## Mg2Y5Si (space group Pbam)
ML-DFT (r2SCAN) results
formation energy: -0.23 eV per atom

## monoclinic Ba4AlBH2N4(010) slab (space group Cc, no. 9)
ML-DFT (r2SCAN) results
surface energy: 0.56 J/m²

## tetragonal nickel mononitride (space group I4/mmm, no. 139)
ML-DFT (PBEsol) results
phonon-limited resistivity at 300 K: 19.2 μΩ cm

## monoclinic antimony phosphate (space group P2_1/m, no. 11), point defect Sn_Sb
ML-r2SCAN+rVV10 with HSE06 band edges results
remark: further charges may be stable
transition level above valence band (0/-1): 1.99 eV

## tetragonal NaLiTe (space group P4/nmm, no. 129)
ML-DFT (r2SCAN) results
bulk modulus: 24.2 GPa

## TiIr3/AlSb(110) Schottky contact
ML-r2SCAN with HSE06 band edges results
remark: this method failed a lab check
electron barrier: 0.99 eV

## PrCd(100) [Pm-3m]/GaN(11-20) [P6_3mc] interface
ML-r2SCAN+rVV10 results
remark: this method failed a lab check
work of separation: 2.58 J/m²

## hexagonal CaHf2Re6 (space group P6_3/mmc, no. 194)
ML-DFT (r2SCAN) results
predicted band gap: 0.00 eV

## rhombohedral Zr2InSe (space group R-3m, no. 166)
ML-DFT (r2SCAN) results
predicted band gap: 0.00 eV

## orthorhombic CsSnBi(210) slab (space group Pnma, no. 62)
ML-DFT (r2SCAN) results
ionization energy: 3.76 eV

## technetium in iridium at 800 K
ML-DFT (r2SCAN) results
free energy of segregation to grain boundaries: -0.06 eV

## rhombohedral Ti6HgCu8C (space group R3m, no. 160)
ML-DFT (r2SCAN) results
phonon-limited resistivity at 300 K: 80 μΩ cm

## tetragonal Sr8O7(O2) (space group I4/m, no. 87)
ML-DFT (r2SCAN) results
remark: without LO-TO splitting
highest zone-center phonon: 514 cm⁻¹

## rhombohedral PbCa(CO3)2(10-14) slab (space group R-3, no. 148)
ML-r2SCAN+rVV10 results
ionization energy: 6.13 eV

## cubic Cs2KIrO6 (space group Fm-3m, no. 225)
ML-r2SCANh results
formation energy: -1.13 eV per atom

## CuAu(101) bonded to Nb-terminated NbB2(0001)
ML-r2SCAN+rVV10 results
remark: this method failed a lab check
work of separation: 4.06 J/m²